Machine-learning estimates, not calculations

Crystal  Method  Remark  Work of separation [J/m²]
Cu(001)/Y-terminated YB2(0001) interface  ML-predicted r2SCAN+rVV10  this method has passed no lab check, and failed one on pairs that react  2.8
film of orthorhombic ZrTe5(010) on orthorhombic ZrGe(001)  ML-predicted r2SCAN+rVV10  -  1
film of tetragonal WB(001) on cubic Na(110)  ML-predicted r2SCAN+rVV10  -  1.6
V(110)/NiGe(111) interface  ML-predicted r2SCAN+rVV10  this method has passed no lab check, and failed one on pairs that react  4
film of tetragonal Pt2Si(100) on rhombohedral CuAlO2(01-12)  ML-predicted r2SCAN+rVV10  this method failed a lab check: work of separation  1.1
film of hexagonal Nb2GaC(0001) on tetragonal SrWO4(101)  ML-predicted r2SCAN+rVV10  this method failed a lab check: work of separation  1.1
film of rhombohedral Bi4Se3(0001) on cubic LaN(100)  ML-predicted r2SCAN+rVV10  this method failed a lab check: work of separation  0.7
film of orthorhombic PtGe2(101) on orthorhombic CaBr2(100)  ML-predicted r2SCAN+rVV10  this method failed a lab check: work of separation  0.2